Estimates for ideal, clean interfaces

rhombohedral Ti$_{5}$Al$_{2}$C$_{3}$(0001) grown on cubic AlAs(111)A
functional: estimated r²SCAN+rVV10
remark: this method failed a lab check: work of separation
work of separation: 2.83 J/m²